Read every value below as a machine-learned estimate of what the stated method would give, not as a calculation or measurement. Some random noise has been added.

With the ML-predicted r2SCAN functional, the dopant segregation energy (best interface site relative to the semiconductor interior, negative if the interface is preferred) for interstitial O at the interface of NbB2 on Si(110) (remark: an idealized interface) works out to about -0.4 eV.
The ML-predicted r2SCAN value of the interfacial dopant segregation energy for interstitial vanadium at the plane of contact between Pt3Si and SiGe(001) (remark: an idealized interface) is about -2.32 eV.
For substitutional Al where WNi4 meets Ge(111) (remark: an idealized interface), the ML-predicted r2SCAN bulk-to-interface transfer energy (dopant energy at the best interface site minus that in the semiconductor) is about -0.9 eV.
Entry for the first-neighbour pair formed by one Co atom adsorbed on the sheet and one Fe atom adsorbed on the sheet in monolayer WSe2: ML-predicted HSE06 neutral complex binding energy = 1.28 eV.
In this work, the total binding energy (neutral cluster relative to all its separate neutral parts, positive if bound) for a vacancy decorated with one Bi and two B on adjacent substitutional sites in silicon at the ML-predicted HSE06 level is 3.7 eV.
